Properties predicted by machine learning for known or invented materials

When the (103) surface of Zn4PNCl2 (space group I-42m) is calculated with ML-r2SCAN+rVV10, the ionization potential is 5.64 eV.